Estimates for ideal, clean interfaces

Compound & Functional & Remark & Result \\
\hline
Pmmn TaNi3(010) on C2/m TiO(001) & ML-r2SCAN+rVV10 & - & work of separation per unit area 3.66 J/m2 \\
Fm-3m Al(111) on P63/mmc LaSeF(0001) & ML-r2SCAN+rVV10 & this method failed a lab check: work of separation & work of separation per unit area 0.75 J/m2 \\
orthorhombic Cu$_3$Sn(001) grown on rhombohedral KYS$_2$(10$\bar{1}$4) & ML-r2SCAN+rVV10 & this method failed a lab check: work of separation & work of separation per unit area 0.64 J/m2 \\
tetragonal V$_3$B$_2$(201) grown on cubic strontium fluoride (110) & ML-r2SCAN+rVV10 & this method failed a lab check: work of separation & work of separation per unit area 0.92 J/m2 \\
V(110) on YF3(010) (β-YF3 structure) & ML-r2SCAN+rVV10 & this method failed a lab check: a work of adhesion's change between two substrates & interface separation energy 0.76 J/m2 \\
orthorhombic Cu$_3$Sn(001) grown on orthorhombic calcium zirconate (010) & ML-r2SCAN+rVV10 & this method failed a lab check: work of separation & work of separation per unit area 0.83 J/m2 \\
I41/a BaWO4(001) on R-3m CaCN2(01-12) & ML-r2SCAN+rVV10 & - & work of separation per unit area 0.68 J/m2 \\
bcc lithium(100) grown on cubic yttrium phosphide (100) & ML-r2SCAN+rVV10 & - & work of separation per unit area 0.94 J/m2 \\
B2 HoRh(100) grown on tetragonal copper dialuminide (101) & ML-r2SCAN+rVV10 & - & work of separation per unit area 4.14 J/m2 \\
hexagonal indium nitride (0001)A grown on trigonal Hf$_2$N$_2$S(0001) & ML-r2SCAN+rVV10 & - & work of separation per unit area 2.05 J/m2 \\
orthorhombic chrome carbide (001) grown on rhombohedral sodium yttrium sulfide (10$\bar{1}$4) & ML-r2SCAN+rVV10 & this method failed a lab check: work of separation & work of separation per unit area 1.6 J/m2 \\
cubic Sc$_3$InN(111) grown on monoclinic niobium pentoxide (100) & ML-r2SCAN+rVV10 & this method failed a lab check: work of separation & work of separation per unit area 3.45 J/m2 \\
Cmcm ZrSi2(001) on Pm-3m LaZn(110) & ML-r2SCAN+rVV10 & - & work of separation per unit area 2.35 J/m2 \\
P-6m2 WC(10-10) on Pm-3m ScRh3(100) & ML-r2SCAN+rVV10 & - & work of separation per unit area 5.01 J/m2 \\
cubic cobalt aluminide (110) grown on L10 NbIr(110) & ML-r2SCAN+rVV10 & - & work of separation per unit area 5.04 J/m2 \\
lithium chloride (001) with a Pt$_3$Sn(111) overlayer & ML-r2SCAN+rVV10 & this method failed a lab check: a work of adhesion's change between two substrates & interface separation energy 0.41 J/m2 \\
rhombohedral LiPb(10$\bar{1}$1) grown on tetragonal pentamolybdenum trisilicide (100) & ML-r2SCAN+rVV10 & - & work of separation per unit area 2.39 J/m2 \\
orthorhombic diniobium carbide (100) grown on rock-salt holmium nitride (100) & ML-r2SCAN+rVV10 & this method failed a lab check: work of separation & work of separation per unit area 2.66 J/m2 \\
hexagonal Mo$_2$GaC(10$\bar{1}$0) grown on cubic cadmium telluride (110) & ML-r2SCAN+rVV10 & this method failed a lab check: work of separation & work of separation per unit area 0.72 J/m2 \\
cubic Pd$_3$Sn(111) grown on orthorhombic ruthenium diphosphide (010) & ML-r2SCAN+rVV10 & this method failed a lab check: work of separation & work of separation per unit area 2.9 J/m2 \\
hexagonal titanium(0001) grown on cubic PdCu$_3$(100) & ML-r2SCAN+rVV10 & - & work of separation per unit area 4.72 J/m2 \\
tetragonal zirconium trialuminide (001) grown on γ′-Cu$_3$Al(021) & ML-r2SCAN+rVV10 & - & work of separation per unit area 2.91 J/m2 \\
L12 CuAu$_3$(100) grown on tetragonal silver gallium sulfide (101) & ML-r2SCAN+rVV10 & this method failed a lab check: work of separation & work of separation per unit area 1.51 J/m2 \\
P63/mmc Ru(10-11) on Cmcm HfGe2(021) & ML-r2SCAN+rVV10 & - & work of separation per unit area 3.5 J/m2 \\
orthorhombic Si$_2$CN$_4$(100) grown on cubic sodium selenide (111) & ML-r2SCAN+rVV10 & - & work of separation per unit area 0.63 J/m2 \\
rhombohedral antimony triiodide (0001) grown on cubic rubidium hexachlorotellurate (111) & ML-r2SCAN+rVV10 & - & work of separation per unit area 0.22 J/m2 \\
fcc cobalt(110) grown on β-Ta$_2$N(11$\bar{2}$$\bar{1}$) & ML-r2SCAN+rVV10 & - & work of separation per unit area 4.02 J/m2 \\
orthorhombic Ge$_2$ON$_2$(010) grown on hexagonal aluminum nitride (10$\bar{1}$0) & ML-r2SCAN+rVV10 & - & work of separation per unit area 3.87 J/m2 \\
tetragonal titanium aluminide (110) grown on trigonal Sm$_2$O$_2$Se(01$\bar{1}$1) & ML-r2SCAN+rVV10 & this method failed a lab check: work of separation & work of separation per unit area 1.71 J/m2 \\
Fm-3m CsH(100) on Pm-3m CsHgF3(100) & ML-r2SCAN+rVV10 & - & work of separation per unit area 1.95 J/m2 \\
N-terminated ditantalum nitride (11$\bar{2}$1) with a ruthenium aluminide (110) overlayer & ML-r2SCAN+rVV10 & this method has passed no lab check, and failed one on pairs that react & interface separation energy 3.3 J/m2 \\
hexagonal rhenium(10$\bar{1}$1) grown on hexagonal Ta$_2$AlC(0001) & ML-r2SCAN+rVV10 & - & work of separation per unit area 6.4 J/m2 \\